Estimates for ideal, clean interfaces

At the ML-r²SCAN+rVV10 level, F-43m InP(111)B on R-3m RbLaS2(0001) shows an interface separation energy of 0.49 J/m^2. According to ML-r²SCAN+rVV10, hexagonal TaSi2(0001) covered by cubic Rh(111) has an interface separation energy of 5.89 J/m^2.